The ML-estimated band gap of Sr<sub>3</sub>B<sub>6</sub>C<sub>2</sub>O<sub>9</sub>F<sub>14</sub> is roughly 7.79 electron volts.
Moreover, SrLuCu<sub>0.95</sub>Ag<sub>0.05</sub>S<sub>3</sub> has an ML-estimated band gap of 2.50 electron volts.
Working with LiGa<sub>0.73</sub>In<sub>0.27</sub>Te<sub>2</sub>? Remember its ML-estimated band gap is 1.6 electron-volts.
Working with RbSc2InCCl6? Remember its ML-estimated energy gap is 3.41 eV.
Mo0.957V0.043S2 -> ML-estimated band gap: 1.21 eV
- Fe<sub>3</sub>BSO<sub>9</sub>: ML-estimated fundamental band gap ~ 3.29 eV
Similarly, the ML-estimated fundamental band gap of Gd<sub>1.17</sub>Sc<sub>0.83</sub>Se<sub>3</sub> is 1.29 electron volts.
Recall that the ML-estimated band gap of Cs<sub>2</sub>SBr<sub>6</sub> is 1.9 eV.